Rough figures, taken from calculations and perturbed at random

| compound | space group | system | theory | migration barrier (within the (1 0 0) plane) [eV] |
|---|---|---|---|---|
| monoclinic HfO₂ | P2₁/c | Heᵢ diffusion, net charge 0 | approximate DFT-r2SCAN | 1.91 |